Estimates from a network trained on simulations for known or invented materials

When Li₂HgSiC₂ (I-42d, tetragonal) is calculated with ML-r²SCAN, the cohesive energy is 3.7 eV/atom.
We ran ML-r²SCAN on Ta₃PdN (Cmcm, orthorhombic) and found that its cohesive energy is 7.2 eV/atom.
When Hf₃TiFe₂B₈ (P-4m2, tetragonal) is calculated with ML-r²SCAN, the cohesive energy is 6.7 eV/atom.
When SrHgBr2 (P2/m) is calculated with ML-r2SCAN+rVV10, the cohesive energy is 3.0 eV/atom.
When Zn₇InAs₂Te₂ (I4/mmm, tetragonal) is calculated with ML-r²SCAN, the cohesive energy is 2.1 eV/atom.
We ran ML-r2SCAN+rVV10 on MgCd₂SeTe₂ (I-4m2, tetragonal) and found that its cohesive energy is 2.8 eV/atom.
When Cu₂NiTe₃ (Cc, monoclinic) is calculated with ML-r²SCAN, the cohesive energy is 3.3 eV/atom.
When Sr₃Ca₂Sb₅Te₃₀ (P2₁/c, monoclinic) is calculated with ML-r2SCAN+rVV10, the cohesive energy is 3.0 eV/atom.
We ran ML-r²SCAN on ZnPdP2O7 (Imma) and found that its cohesive energy is 4.8 eV/atom.
We ran ML-r²SCAN on Sr2TiIn8 (P4/mmm) and found that its cohesive energy is 2.8 eV/atom.
We ran ML-r²SCAN on TiSnIr₂O₇ (C2/m, monoclinic) and found that its cohesive energy is 5.5 eV/atom.
We ran ML-r²SCAN on Ti4Ir5Zn (C2/m) and found that its cohesive energy is 6.4 eV/atom.
When SiTe₃ (P-3m1, trigonal) is calculated with ML-r2SCAN+rVV10, the cohesive energy is 3.0 eV/atom.
When Mg₈Sn₄Bi (Pm-3m, cubic) is calculated with ML-r²SCAN, the cohesive energy is 2.3 eV/atom.
When Na₂SnSe₃ (Cc, monoclinic) is calculated with ML-r²SCAN, the cohesive energy is 3.1 eV/atom.
We ran ML-r²SCAN on Ir₂Ba₃As₄ (P4₂/m, tetragonal) and found that its cohesive energy is 4.4 eV/atom.
When SrNbSi (Pnma, orthorhombic) is calculated with ML-r²SCAN, the cohesive energy is 4.6 eV/atom.
When Hf₂VMo₂ (I4/mmm, tetragonal) is calculated with ML-r2SCAN+rVV10, the cohesive energy is 6.1 eV/atom.
When Ca₂Sc₄Al₃Cu₆Ni₄ (P-6m2, hexagonal) is calculated with ML-r²SCAN, the cohesive energy is 4.2 eV/atom.
We ran ML-r²SCAN on HfTa₂Co₉ (R-3m, rhombohedral) and found that its cohesive energy is 5.5 eV/atom.
We ran ML-r2SCAN+rVV10 on InGaGeS (Pmma, orthorhombic) and found that its cohesive energy is 3.6 eV/atom.
When AmScBi4ClO10 (P4/mmm) is calculated with ML-r²SCAN, the cohesive energy is 4.5 eV/atom.
When Y₁₂OCl₃₄ (P-1, triclinic) is calculated with ML-r²SCAN, the cohesive energy is 4.7 eV/atom.
We ran ML-r²SCAN on Sr3AlAu6Sn4 (R-3m) and found that its cohesive energy is 3.6 eV/atom.